Estimated by a model fitted to DFT

We ran ML-predicted r2SCAN on Mn migration by the interstitial mechanism in SiC (F-43m) (3C, charge 0) and found that its migration barrier is 2.44 eV.
When the manganese-iodine pair (Mnᵢ–I_O) in cubic Sc₂O₃ is calculated with ML-HSE06, the binding energy (isolated defects minus complex) for neutral defects is 0.84 eV.